Estimates, from a fitted model

# ML-estimated band gap energy [eV]; ML-estimated formation enthalpy [eV per atom]; ML-estimated bulk modulus [gigapascals]
Si₀.₀₅Ge₀.₉₅ | 0.77, -0.03, 75
beryllium arsenide | 1.3, -0.28, 83
K4(HfSe5)3 | 1.9, -1.1, 24.7
Ca2.96Sr0.04AlAs3 | 1.4, -1.2, 51
mercuric hydride | 3.7, 0.26, 14.6
OsTe0.08S1.92 | 1.8, -0.50, 208
InRbTe₂ | 1.9, -0.8, 17.4
Ba0.1Mg0.9TiO3 | 3.7, -3.3, 163
Bi₂Fe₂H₆O₁₅Te₃ | 2.5, -1.2, 51
RhI₂.₅₅Cl₀.₄₅ | 1.2, -0.41, 21.0
Ni₁.₉₄Cr₀.₀₆GeO₄ | 3.5, -1.6, 205
Sr3Sn2SO | 0.9, -1.7, 46.3
BiCrGdI₂O₁₁ | 2.5, -1.4, 58
Li₄.₀₃Mn₀.₉₇SO₆ | 5.5, -2.2, 67
SrZrB2S6 | 2.4, -1.3, 45.9
Ag0.1Pb0.9Se | 0.39, -0.47, 48.7
P₂Pb₃Se₈ | 1.6, -0.34, 29.6
Sr₀.₉₈Mg₂Mn₀.₀₂N₂ | 2.5, -0.9, 97
Sm₁.₈Gd₀.₂ZnSe₄ | 1.9, -1.7, 61
O₁₅Sb₃Tb₂V₃ | 2.0, -2.5, 111
NaIn(ClO3)4 | 6.1, -0.46, 18.6
Bi₄InS₉Sb | 1.2, -0.38, 38.4
Zn₀.₉Mn₀.₁Te | 2.3, -0.57, 47.9
Ba2NaAg3S5 | 1.3, -1.1, 43.9